Calculated results with some random noise added

{"formula": "monoclinic HfO2", "case": "1NN complex of W occupying one Hf site with C occupying one O site", "xc": "approximate HSE06", "remark": "C_O–W_Hf can rearrange into a lower defect", "binding energy (positive if they attract) (C_O(-2) + W_Hf(+1) → C_O–W_Hf(-1)) [eV]": 2.14}